Within ML-r2SCAN with HSE06's shift, Al0.47Si0.27Sr0.26O1.505 glass (remark: a learned potential made the glass; this method failed a lab check) is found to have an estimated Tauc gap of 5.86 eV. Within ML-r2SCAN with HSE06's shift, Nb0.46Ti0.44Zr0.1O2.23 glass (remark: a learned potential made the glass; this method failed a lab check) is found to have an estimated Tauc gap of 4.10 eV.